Estimates for ideal, clean interfaces

Pnma SrCaSi(100) on R-3c CaCO3(0001)
functional: ML-predicted r2SCAN+rVV10
work of separation: 0.79 J m-2

hexagonal Zn(10-10) on an orthorhombic Pt₃Ge₂(100) substrate
functional: ML-predicted r2SCAN+rVV10
work of separation: 2.61 J m-2

hexagonal Re(0001) on a L12 TmIn₃(110) substrate
functional: ML-predicted r2SCAN+rVV10
work of separation: 2.81 J m-2

tetragonal TaRu(101) on a cubic LuMg(100) substrate
functional: ML-predicted r2SCAN+rVV10
work of separation: 3.22 J m-2

cubic RuAl(111) on a cubic NiAl(111) substrate
functional: ML-predicted r2SCAN+rVV10
work of separation: 6.74 J m-2

Pnma PbBr2(001) on P-3m1 PtS2(0001)
functional: ML-predicted r2SCAN+rVV10
work of separation: 0.24 J m-2

hexagonal NdGa₂(10-11) on a MAX-phase Zr₂InN(0001) substrate
functional: ML-predicted r2SCAN+rVV10
work of separation: 3.01 J m-2

cubic LuS(100) on a FeB-type ZrGe(010) substrate
functional: ML-predicted r2SCAN+rVV10
work of separation: 1.67 J m-2

cubic VH₂(110) on an orthorhombic Ag₂BaSnSe₄(001) substrate
functional: ML-predicted r2SCAN+rVV10
remark: this method failed a lab check: work of separation
work of separation: 1.17 J m-2

Fm-3m Ni(110) on Fm-3m Rb2PtCl6(111)
functional: ML-predicted r2SCAN+rVV10
remark: this method failed a lab check: work of separation
work of separation: 1.25 J m-2

monoclinic ZrTe₃(001) on a fluorite-type PtIn₂(111) substrate
functional: ML-predicted r2SCAN+rVV10
work of separation: 0.65 J m-2

face-centered cubic Pt(111) on an orthorhombic Fe₃Al₂Si₄(010) substrate
functional: ML-predicted r2SCAN+rVV10
work of separation: 4.4 J m-2

trigonal SiTe₂(0001) on a hexagonal Li₃P(10-10) substrate
functional: ML-predicted r2SCAN+rVV10
remark: this method failed a lab check: work of separation
work of separation: 0.4 J m-2

hexagonal TiB₂(10-11) on a cubic ScSb(100) substrate
functional: ML-predicted r2SCAN+rVV10
work of separation: 2.13 J m-2

rhombohedral CdCN₂(01-12) on a cubic GeTe(110) substrate
functional: ML-predicted r2SCAN+rVV10
work of separation: 0.44 J m-2

hexagonal Co(0001) on a cubic Cu₃Au(110) substrate
functional: ML-predicted r2SCAN+rVV10
work of separation: 2.99 J m-2

tetragonal TaMoN(001) on a cubic HfRu(111) substrate
functional: ML-predicted r2SCAN+rVV10
work of separation: 2.98 J m-2

cubic RbH(110) on a hexagonal MoSe₂(0001) substrate
functional: ML-predicted r2SCAN+rVV10
work of separation: 0.29 J m-2

P21/c Pd7Se2(001) on Pm-3m YB6(110)
functional: ML-predicted r2SCAN+rVV10
work of separation: 3 J m-2

cubic LaSn₃(100) on a cubic FeNi₃(100) substrate
functional: ML-predicted r2SCAN+rVV10
work of separation: 3.42 J m-2

orthorhombic SrCaGe(001) on an orthorhombic MoO₃(100) substrate
functional: ML-predicted r2SCAN+rVV10
work of separation: 2.19 J m-2

face-centered cubic Pt(111) on a hexagonal Re(0001) substrate
functional: ML-predicted r2SCAN+rVV10
work of separation: 5.93 J m-2

orthorhombic RuB₂(110) on a hexagonal Si₃N₄(10-10) substrate
functional: ML-predicted r2SCAN+rVV10
remark: this method failed a lab check: work of separation
work of separation: 2.71 J m-2

hexagonal ZnO(10-10) on a cubic ZnS(100) substrate
functional: ML-predicted r2SCAN+rVV10
work of separation: 1.17 J m-2

rhombohedral NaLuS₂(0001) on a monoclinic HfO₂(10-1) substrate
functional: ML-predicted r2SCAN+rVV10
work of separation: 0.51 J m-2

I41md NbAs(001) on Pm-3m BaNbO3(100)
functional: ML-predicted r2SCAN+rVV10
work of separation: 3.04 J m-2

Fm-3m VN(100) on Fd-3m TiW(100) [bcc (100)]
functional: ML-predicted r2SCAN+rVV10
work of separation: 3.21 J m-2

CsCl-type ErMg(100) on a cubic PtAl(100) substrate
functional: ML-predicted r2SCAN+rVV10
work of separation: 3.1 J m-2

CuAu(101)/rhombohedral perovskite-structured LaAlO₃(11−20) stack
functional: ML-predicted r2SCAN+rVV10
remark: this method failed a lab check: a work of adhesion's change between two substrates
work of separation: 1.16 J m-2

cubic Gd₃Ga₅O₁₂(110) on a cubic ZnSe₂(110) substrate
functional: ML-predicted r2SCAN+rVV10
work of separation: 1.2 J m-2

tetragonal SnF₄(001) on a tetragonal ZnGa₂Te₄(100) substrate
functional: ML-predicted r2SCAN+rVV10
work of separation: 0.21 J m-2

F-43m BeTe(110) on Pna21 BiInO3(100)
functional: ML-predicted r2SCAN+rVV10
work of separation: 1.65 J m-2